# Output of a DFT surrogate for known or invented materials

crystal	symmetry	case	functional	remark	result
RbSn₂Tl₂ (110) surface	I4/mmm	-	an ML model of the study of adsorption in HSE06 (starting from r2SCAN's structures)	-	adsorption energy of H by HSE06 0.09 eV
AsCsO₃ (010) surface	P2₁2₁2₁	from the bulk band edges	ML-r2SCAN meta-GGA	-	ionization energy 7.31 eV
CaIn₂S₄ (112̄6) surface	R3̄m	-	ML-r2SCAN+rVV10	-	surface energy 0.55 J/m2
amorphous SiAlTiOx (Si:Al:Ti = 67:17:16)	-	-	ML-r2SCAN+rVV10	a learned potential made the glass	Young's modulus 70 GPa
SmMgB5O10	P21/c	-	ML-r2SCAN meta-GGA	-	energy of formation -2.90 eV/atom
As₂BaF₁₂	P1	-	ML-r2SCAN+rVV10	-	bulk modulus 20.3 GPa
AuBi₂	Fmm2	-	ML-r2SCAN+rVV10	-	plasma frequency 6.07 eV
PdSi₃Te₄	R3m	-	ML-r2SCAN+rVV10	-	shear modulus 19.1 GPa
AlGa₇P₈	F4̄3m	Cu substitutional on Al (CuAl)	ML-r2SCAN with HSE06 band edges	further charges may be stable	transition level above valence band (+1/0) 0.16 eV
AlAuSSe	I2₁2₁2₁	F substitutional on S (FS)	ML-r2SCAN+rVV10 with HSE06 band edges	further charges may be stable	transition level above valence band (+1/0) 1.18 eV
Mg6ZnIn	P-6m2	-	ML-r2SCAN meta-GGA	-	energy of formation -0.05 eV/atom
Ge₂Sb₂Se₃Te₂	P3m1	-	ML-r2SCAN meta-GGA	without LO-TO splitting	top optical phonon 213 cm-1
C₂Fe₃NO₃V₆	Fmmm	-	ML-DFT (PBEsol)	-	phonon-limited resistivity at 300 K 57 μΩ cm
amorphous Si70Al20Ru10 oxide	-	-	ML-r2SCAN meta-GGA	a learned potential made the glass	formation energy -2.83 eV/atom
IrLa₆P₂Se₃	C2/m	-	ML-r2SCAN+rVV10	-	estimated band gap 0.00 eV
Mo₃S₁₄Ta₄	R3	-	ML-r2SCAN meta-GGA	without LO-TO splitting	top optical phonon 428 cm-1
single-layer bismuth telluride/iridium(100) interface	-	-	ML-r2SCAN+rVV10 with HSE06 band edges	this method failed a lab check	electron barrier -0.50 eV
amorphous TeAlTaOx (Te:Al:Ta = 49:36:15)	-	-	ML-r2SCAN with HSE06's shift	a learned potential made the glass; this method failed a lab check	estimated Tauc gap 3.97 eV
K₀.₅Na₀.₅SbO₃/Ca₀.₅Pb₀.₅SnO₃ heterojunction on SrTiO₃(001)	-	-	an ML model of a dielectric-dependent hybrid+SOC	this method failed a lab check	electron barrier from the first layer into the second 2.51 eV
C₃FeY₃ (130) surface	Cmcm	-	an ML model of the study of adsorption in HSE06 (starting from r2SCAN's structures)	-	adsorption energy of H by HSE06 -1.17 eV
Cu3Zn	P63/mmc	(30-31) surface	ML-r2SCAN+rVV10	-	surface energy 1.77 J/m2
Bi₄Ga₅Mn (001) surface	P4/mmm	-	ML-RPBE	-	adsorption energy of O by RPBE 0.74 eV
β-Ga₂O₃/β-Al₀.₅In₀.₅GaO₃ heterojunction on β-Al₀.₅Ga₁.₅O₃(2̄01)	-	-	an ML model of a dielectric-dependent hybrid+SOC	this method failed a lab check	electron barrier from the first layer into the second 0.04 eV
N₄O₅RbRuTaTi₄	P6₃/mmc	-	ML-r2SCAN+rVV10	-	estimated band gap 0.00 eV
BaPbTi2O6	I4mm	-	ML-r2SCAN meta-GGA	-	bulk modulus 100 GPa
InAs₀.₀₆₂₅P₀.₉₃₇₅/In₀.₁₈₇₅Ga₀.₈₁₂₅Sb heterojunction on InP(001)	-	-	ML-HSE06+SOC	this method failed a lab check	electron barrier from the first layer into the second 0.45 eV
CsRbIn5Ga5Se16	P21	-	ML-r2SCAN and r2SCAN+rVV10	-	electronic permittivity 5.77
film of rhodium(111) [Fm3̄m] on Ba₅Sb₄(201) [Cmce]	-	-	ML-r2SCAN+rVV10 with HSE06 band edges	this method failed a lab check	electron barrier 0.22 eV
Nb₁₅O₁₁V	P4/mmm	-	ML-r2SCAN meta-GGA	-	estimated band gap 0.00 eV
GeNiPt₅	P4/mmm	-	ML-r2SCAN meta-GGA	-	plasma frequency 4.69 eV
Al(SeH)Se	Pca21	-	ML-r2SCAN meta-GGA	-	estimated band gap 3.19 eV
ZrIr₃(100) [Pm3̄m]/Ta₄N₅(100) [I4/m] interface	-	-	ML-r2SCAN+rVV10	this method failed a lab check	work of separation 3.91 J/m²